Estimates, from a fitted model

Columns: ML-estimated highest phonon frequency ω_max [THz]; ML-estimated Debye characteristic temperature [K]; ML-estimated shear modulus μ [GPa]
Ge0.91Sn0.09 is 8.68 330 44.4
Mn3Ge2Te6 is 8.08 160 14.5
LiEuCoO3 is 18.4 410 57
KSr2Nb3O10 is 26.2 440 58
Ag0.95Na0.05Bi2I7 is 4.55 110 7.0
CdSe0.58Te0.42 is 5.47 170 15.3
Mg0.9Cu0.1Cl2 is 11.4 270 13.5
Bi0.96Y0.04PO4 (C2/c, no. 15) is 32.4 340 39.6